Machine-learning estimates, not calculations

Calculations on cubic SrF<sub>2</sub>(111) with an orthorhombic Cu<sub>3</sub>AsS<sub>4</sub>(010) overlayer with ML-estimated r²SCAN+rVV10 yield a work of separation of 0.28 J m⁻².

With ML-estimated r²SCAN+rVV10, we obtain for cubic AlP(110) with an orthorhombic CuTe(001) overlayer (remark: this method failed a lab check: work of separation) a work of separation of 0.26 J m⁻².

With ML-estimated r²SCAN+rVV10, we obtain for orthorhombic RuAl<sub>2</sub>(111) with a SiO<sub>2</sub>(110) [I-42d] overlayer a work of separation of 1.9 J m⁻².

Calculations on tetragonal CoPt(001) with a cubic Li(110) overlayer with ML-estimated r²SCAN+rVV10 yield a work of separation of 3.3 J m⁻².